Output of a DFT surrogate for real and hypothetical materials.

- Cu<sub>2</sub>HgSiTe<sub>4</sub>(001) (I-42m)/zinc oxide (11-20) (P6<sub>3</sub>mc) heterojunction: ML-r²SCAN+rVV10 with HSE06 band edges valence-band offset (Cu<sub>2</sub>HgSiTe<sub>4</sub> minus ZnO) 1.73 eV
- monolayer PtTe2 on Ni(100): ML-r²SCAN+rVV10 unrelaxed separation energy per unit area 1.89 J/m2
- B<sub>2</sub>FeHf [Pnma, #62], (100) surface: ML-r2SCAN specific surface energy 3.14 J/m2
- O<sub>8</sub>Sn<sub>3</sub>Zn<sub>2</sub> [P4<sub>3</sub>32, #212], (100) surface: ML-r2SCAN valence band maximum below the vacuum level 6.68 eV
- SrSnO<sub>3</sub> (strontium stannate) [R3m, #160], H<sub>i</sub>, in the growth that favours it most: ML-r²SCAN with HSE06 band edges (remark: further charges may be stable) defect formation energy at mid-gap 0.05 eV
- orthorhombic NdNiGa4 [Cmcm]: ML-r2SCAN (remark: 4f levels left out) predicted bandgap energy 0.00 eV
- BeF<sub>5</sub>Ga [C2/c, #15]: ML-r2SCAN ΔE<sub>f</sub> -3.14 eV per atom
- BaCO<sub>3</sub> (barium carbonate) [R-3c, #167], at 300 K: ML-r2SCAN κ<sub>lat</sub> without phonon-isotope scattering 1.51 W m-1 K-1
- CsBa2P5O15 [Pc]: ML-r2SCAN shear modulus μ 19.5 GPa
- Be<sub>2</sub>(PO<sub>4</sub>)(OH)·2H<sub>2</sub>O [P2<sub>1</sub>/c, #14]: ML-r²SCAN+rVV10 electron effective mass m* 0.55 mₑ
- Rh2S3 [Pbcn], Rh and S on each other's sites, charge: 0: ML-r2SCAN energy cost of swapping two nearby atoms 4.73 eV
- Zn3(BO3)2 [Pnnm]: ML-r²SCAN+rVV10 predicted bandgap energy 3.47 eV
- RbCoHfS3 [P21/m], (010) surface, from the bulk band edges: ML-HSE06 valence band maximum below the vacuum level 4.00 eV
- non-crystalline Si–B–Ge–Ba–O (15.8 at.% Si, 13.2 at.% B, 4.4 at.% Ge, 3.3 at.% Ba and 63.4 at.% O): ML-r2SCAN (remark: a learned potential made the glass) dielectric constant κ (static) 5.12
- non-crystalline Al–Si–O–N (23.9 at.% Al, 17.3 at.% Si, 35.3 at.% O and 23.5 at.% N): ML-r2SCAN (remark: a learned potential made the glass) predicted band gap including tail states 3.30 eV
- barium oxide (100) (Fm-3m)/scandium aluminate (001) (Pnma) heterojunction, coincidence cell 2: ML-r²SCAN+rVV10 with HSE06 band edges valence-band offset (BaO minus ScAlO<sub>3</sub>) 1.65 eV
- P-4m2 AlInP2(112) [zincblende (110)] on R-3 La4Ti3O12(10-14): ML-r²SCAN+rVV10 (remark: this method failed a lab check) work of separation 1.42 J/m2
- Ge<sub>4</sub>NiO<sub>9</sub> [P321, #150], at 300 K: ML-r2SCAN κ<sub>lat</sub> without phonon-isotope scattering 6.4 W m-1 K-1
- Pna21 MgGeN2(010) on Cmc21 BaMgF4(010): ML-r²SCAN+rVV10 with HSE06 band edges valence-band offset (MgGeN<sub>2</sub> minus BaMgF<sub>4</sub>) 4.46 eV
- Al<sub>3</sub>C<sub>3</sub>Nd [R3m, #160], (11-20) surface: ML-r²SCAN+rVV10 specific surface energy 2.05 J/m2
- P63/mmc InGaO3(11-20) on Pnma GeSe(001): ML-r²SCAN+rVV10 (remark: this method failed a lab check) work of separation 0.86 J/m2
- non-crystalline Hf–Te–Ge–O (28.3 at.% Hf, 3.3 at.% Te, 1.7 at.% Ge and 66.7 at.% O): ML-r2SCAN (remark: a learned potential made the glass) dielectric constant κ (static) 18.2
- Ca<sub>3</sub>MnN<sub>3</sub> [Cmcm, #63]: ML-r2SCAN hole mass 1.86 mₑ
- Os3V on amorphous SiO2: ML-r2SCAN (remark: a learned potential made the glass; this method failed a lab check) effective workfunction Φ<sub>eff</sub> 4.39 eV